crystal  space group  functional  hole DOS effective mass [m_0]
Li2Sc2Sb2O7  P-3m1  ML-DFT-r2SCAN  3.65
Ge(SeO3)2  R3  ML-r2SCAN+rVV10  10.5
K2AuBr2B2  Fmmm  ML-r2SCAN+rVV10  3.09
KY8HfBi7S25  Cm  ML-r2SCAN+rVV10  2.45
lithium nickel titanium oxide (Li4Ni3Ti2O9)  P-1  ML-DFT-r2SCAN  6.3
BeGa2Pt3O9  C2/m  ML-DFT-r2SCAN  3.39
CaSbO2I  Cmcm  ML-DFT-r2SCAN  2.87
Cd2TeS  I-42d  ML-r2SCAN+rVV10  1.27
Zn2Ge2SbP3  C2  ML-DFT-r2SCAN  0.44
magnesium cadmium telluride (Mg2CdTe3)  Cc  ML-r2SCAN+rVV10  1.91
francium silver sodium iodide (FrAgNaI6)  C2  ML-r2SCAN+rVV10  5.6
SrMo2O2(PO4)2  C2/c  ML-r2SCAN+U  4.2
C14H12Ta2AlO2  P21/c  ML-r2SCAN+rVV10  7.7
Ra3TeO6  P21/c  ML-DFT-r2SCAN  8.6
Zn4TeSe3  P3m1  ML-r2SCAN+rVV10  1.62
Na4Li12Tl3Fe13O32  P2/m  ML-r2SCAN+U  2.79